Output of a DFT surrogate (not simulated directly).

crystal; space group; method; elastic tensor component C12 [GPa]
Ce6CuTe5; C2/m; ML-r2SCAN+rVV10; 28
Mg2LaSn; P4/mmm; ML-r²SCAN; 33
C₁₄H₁₆MgN₂O₆S; #15; ML-r2SCAN+rVV10; 16
RhCu2Zn; P4/mmm; ML-r²SCAN; 156
SMnPd₂; #139; ML-r²SCAN; 97
Ca₃ZnAs₈O₂₄; #2; ML-r2SCAN+U; 65
Pd₇GaP₂; #139; ML-r²SCAN; 158
Sr₂Sb₂Te₇; #74; ML-r²SCAN; 29
Ta₆NbPd; #65; ML-r²SCAN; 164
Y₅As₃S; #193; ML-r²SCAN; 53
LiGaTi₃O₈; #156; ML-r2SCAN+U and HSE06; 131
Sr4La2Zn9In3Ga12; Cmmm; ML-r²SCAN; 35